Approximate values from a learned model for real and hypothetical materials:

We ran an ML model of a dielectric-dependent hybrid with spin–orbit coupling on the β-Al0.75In0.25GaO3/β-Al0.5In0.5GaO3 heterojunction on β-Ga2O3(010) (remark: this method failed a lab check) and found that its valence band lineup (β-Al0.75In0.25GaO3 measured from β-Al0.5In0.5GaO3) is -0.20 eV.